Compound & Method & Remark & W_adh (upper limit 2 × metal surface energy) [J/m2] \\
\hline
Na(110) on a SnO(001) substrate & ML-r²SCAN+rVV10 & this method failed a lab check & 0.319 \\
Bi(0001) on a Zr-terminated ZrB₂(0001) substrate & ML-r²SCAN+rVV10 & this method failed a lab check & 0.61 \\
Zn(0001) on PbF2(111) (fluorite structure) & ML-r²SCAN+rVV10 & this method failed a lab check & 0.447 \\
La(001) on a TaSi₂(0001) substrate & ML-r²SCAN+rVV10 & this method failed a lab check & 1.73 \\
Pb(001) on a CuAlO₂(011̄2) substrate & ML-r²SCAN+rVV10 & this method failed a lab check & 0.51 \\
NiAl(110) on a CdF₂(110) substrate & ML-r²SCAN+rVV10 & this method failed a lab check & 1.32 \\
NiAl(110) on a B-terminated NbB₂(0001) substrate & ML-r²SCAN+rVV10 & this method failed a lab check & 3.36 \\
Re(0001) on Sr2TiO4(001) (K2NiF4 structure) & ML-r²SCAN+rVV10 & this method failed a lab check & 1.14 \\